Neural-network predictions for known or invented materials:

ML-DFT-r2SCAN gives BiMg6 (P4/nbm) a root mean square (RMS) electron velocity on the Fermi surface of 8 ×10⁵ m/s.